Neural-network predictions for real and hypothetical materials.

With ML-r2SCAN+rVV10, we obtain for RbGaSe3 [R-3, no. 148] a conduction-band effective mass of 0.87 mₑ.

With ML-DFT (r2SCAN), we obtain for KNp3O9 [Pm, no. 6] a conduction-band effective mass of 3.9 mₑ.

With ML-DFT (r2SCAN), we obtain for CdBON [R-3c, no. 167] a conduction-band effective mass of 0.39 mₑ.

Calculations on Al4CON2 [I-42m, no. 121] with ML-r2SCAN, without spin-orbit coupling, over all directions yield a conduction-band effective mass of 0.37 mₑ.

Calculations on BaMg2S3 [C2/m, no. 12] with ML-r2SCAN+rVV10 yield a conduction-band effective mass of 0.51 mₑ.

Calculations on Fr2LiY(BH4)6 [Fm-3, no. 202] with ML-DFT (r2SCAN) yield a conduction-band effective mass of 1.49 mₑ.

Calculations on RuSi2O6 [P-31m, no. 162] with ML-DFT (r2SCAN) yield a conduction-band effective mass of 4.5 mₑ.

Calculations on Cu2CdGeSe3S [Cm, no. 8] with ML-HSE06+SOC yield a conduction-band effective mass of 0.102 mₑ.

Calculations on ScVWO6 [P-31c] with ML-r2SCAN+U yield a conduction-band effective mass of 2.67 mₑ.

With ML-DFT (r2SCAN), we obtain for Li3Lu3Mn3GaSi4O20 [P31m, no. 157] a conduction-band effective mass of 3.9 mₑ.

With ML-r2SCAN+rVV10, we obtain for C12H8CdN8 [C2/c, no. 15] a conduction-band effective mass of 7.3 mₑ.

Calculations on BaSrAcBiO6 [Pc, no. 7] with ML-DFT (r2SCAN) yield a conduction-band effective mass of 0.72 mₑ.

Calculations on CH4CsS3P [P21/c, no. 14] with ML-r2SCAN+rVV10 yield a conduction-band effective mass of 1.65 mₑ.

With ML-r2SCAN+U, we obtain for Ta2Ti2CoOF17 [I4/mmm, no. 139] a conduction-band effective mass of 9.9 mₑ.

Calculations on Ca3ZnOP2 [P4/mmm, no. 123] with ML-DFT (r2SCAN) yield a conduction-band effective mass of 0.41 mₑ.

With ML-DFT (r2SCAN), we obtain for LiBiCdO4 [Imma, no. 74] a conduction-band effective mass of 0.33 mₑ.